Ta₂Ge₂B₂Te₇ (R3̄m, No. 166) by ML-r2SCAN+rVV10 → best-axis ρλ 34.9 ×10⁻¹⁶ Ω m²
YHf₅ (Cm, No. 8) by ML-r2SCAN → best-axis ρλ 17.4 ×10⁻¹⁶ Ω m²
Ca2InSbAs (P21/m) by ML-r2SCAN+rVV10 → best-axis ρλ 20.2 ×10⁻¹⁶ Ω m²
Co₃B (Pnma, No. 62) by ML-r2SCAN → best-axis ρλ 12.0 ×10⁻¹⁶ Ω m²
Ta₂NbTi₂ (C2/m, No. 12) by ML-r2SCAN → best-axis ρλ 8.0 ×10⁻¹⁶ Ω m²
TaGa (P4/mmm, No. 123) by ML-r2SCAN → best-axis ρλ 9.3 ×10⁻¹⁶ Ω m²
Sb₃In₂Au (P4/mnc, No. 128) by ML-r2SCAN → best-axis ρλ 15.4 ×10⁻¹⁶ Ω m²
Ag₂Zn₃Al₃ (R32, No. 155) by ML-r2SCAN → best-axis ρλ 14.6 ×10⁻¹⁶ Ω m²
MgZr₅Co₆ (Immm, No. 71) by ML-r2SCAN → best-axis ρλ 19.2 ×10⁻¹⁶ Ω m²
NpTaTe6Pt (Cmcm) by ML-r2SCAN+rVV10 → best-axis ρλ 26.3 ×10⁻¹⁶ Ω m²
Ca₅Nb₃P₂O₁₀ (P6₃/mmc, No. 194) by ML-r2SCAN → best-axis ρλ 55.3 ×10⁻¹⁶ Ω m²
OsCo₅Zn₆ (Immm, No. 71) by ML-r2SCAN → best-axis ρλ 13.8 ×10⁻¹⁶ Ω m²
Mg₂ZnAl (Cm, No. 8) by ML-r2SCAN → best-axis ρλ 8.3 ×10⁻¹⁶ Ω m²
NaLiY₅B₈ (P3m1, No. 156) by ML-r2SCAN → best-axis ρλ 17.9 ×10⁻¹⁶ Ω m²
NbMo₁₄Al (P4/mmm, No. 123) by ML-r2SCAN → best-axis ρλ 11.4 ×10⁻¹⁶ Ω m²
SbAsPd₁₉Au₃ (R3, No. 146) by ML-r2SCAN → best-axis ρλ 15.3 ×10⁻¹⁶ Ω m²
Zr₄Mn₂Al₃Co₃ (P4/mmm, No. 123) by ML-r2SCAN → best-axis ρλ 19.2 ×10⁻¹⁶ Ω m²
Sc8Ge3Se4S (R-3m) by ML-r2SCAN → best-axis ρλ 23.5 ×10⁻¹⁶ Ω m²
Ti₂Pd₈Sb (C2/m, No. 12) by ML-r2SCAN → best-axis ρλ 16.5 ×10⁻¹⁶ Ω m²
SrW6Te8 (R-3) by ML-r2SCAN → best-axis ρλ 61.1 ×10⁻¹⁶ Ω m²
Pd₄Ga₃Sn₃ (Cm, No. 8) by ML-r2SCAN → best-axis ρλ 13.8 ×10⁻¹⁶ Ω m²
Ca₃TeIn₃Si₂ (P6̄2m, No. 189) by ML-r2SCAN → best-axis ρλ 24.4 ×10⁻¹⁶ Ω m²
Sr₂Rh₂Sn₃ (C2/m, No. 12) by ML-r2SCAN → best-axis ρλ 16.3 ×10⁻¹⁶ Ω m²
Sr₂Ir₃CuAl₄ (P4̄m2, No. 115) by ML-r2SCAN → best-axis ρλ 13.0 ×10⁻¹⁶ Ω m²
Cr₅As₂Se₆ (C2/m, No. 12) by ML-r2SCAN → best-axis ρλ 31.6 ×10⁻¹⁶ Ω m²
Th₄Zr₈TaNb₂Al₂ (C2/m, No. 12) by ML-r2SCAN → best-axis ρλ 14.3 ×10⁻¹⁶ Ω m²
PtNi₃Se₂B₃ (Amm2, No. 38) by ML-r2SCAN → best-axis ρλ 11.9 ×10⁻¹⁶ Ω m²
La₂Fe₂Ge₂Br (C2/m, No. 12) by ML-r2SCAN → best-axis ρλ 40.0 ×10⁻¹⁶ Ω m²
La₁₀Al₃P₃ (P6̄2m, No. 189) by ML-r2SCAN → best-axis ρλ 32.6 ×10⁻¹⁶ Ω m²
Zr₃Mn₂Cu (P4/mmm, No. 123) by ML-r2SCAN → best-axis ρλ 9.4 ×10⁻¹⁶ Ω m²
BaTa5O8 (C2/m) by ML-r2SCAN → best-axis ρλ 24.8 ×10⁻¹⁶ Ω m²
Dy₂Tm₄B₁₂Pt₃C₆ (C2/m, No. 12) by ML-r2SCAN → best-axis ρλ 22.2 ×10⁻¹⁶ Ω m²